Surrogate-model predictions for possibly hypothetical materials.

trigonal MgCdTe2 (P3m1, no. 156), point defect Al_Cd | ML-r2SCAN+rVV10 with HSE06 band edges (remark: further charges may be stable) | transition level above valence band (0/-1) 2.29 eV
Ca2YSbO6 (R3), Li on Ca's site | ML-HSE06 (remark: further charges may be stable) | transition level above valence band (0/-1) 0.85 eV
trigonal Cs2NaRhH6 (P-3m1, no. 164), point defect V_Rh | ML-r2SCAN with HSE06 band edges (remark: further charges may be stable) | transition level above valence band (0/-1) 3.47 eV
tetragonal BeZnGe2As4 (I-4, no. 82), point defect Te_As | ML-r2SCAN with HSE06 band edges (remark: further charges may be stable) | transition level above valence band (0/-1) 1.29 eV
cuspidine (Ca4Si2O7F2), point defect Y_Ca | ML-r2SCAN with HSE06 band edges (remark: further charges may be stable) | transition level above valence band (0/-1) 6.11 eV
orthorhombic CaSc2O4 (Cmcm, no. 63), point defect Li_Ca | ML-r2SCAN with HSE06 band edges (remark: further charges may be stable) | transition level above valence band (0/-1) 0.92 eV
hexagonal ZnTe (P6_3mc, no. 186), point defect Li_Zn | ML-r2SCAN+rVV10 with HSE06 band edges (remark: further charges may be stable) | transition level above valence band (0/-1) 0.07 eV
tetragonal ZnTa2O6 (P4_2/mnm, no. 136), point defect N_O | ML-r2SCAN with HSE06 band edges (remark: further charges may be stable) | transition level above valence band (0/-1) 1.41 eV
monoclinic Sb2Se3 (C2/m, no. 12), point defect Ir_Sb | ML-HSE06 (remark: further charges may be stable) | transition level above valence band (0/-1) 0.53 eV
monoclinic BaTi2TeO8 (P2_1/c, no. 14), point defect Ti_Te | ML-DD-RSH-CAM (remark: further charges may be stable) | transition level above valence band (0/-1) 2.33 eV
monoclinic Tl2Si2O7 (C2/m, no. 12), point defect O_i | ML-r2SCAN with HSE06 band edges (remark: further charges may be stable) | transition level above valence band (0/-1) 2.14 eV
half-Heusler YPtSb, point defect Mg_Y | ML-r2SCAN with HSE06 band edges (remark: further charges may be stable) | transition level above valence band (0/-1) 0.00 eV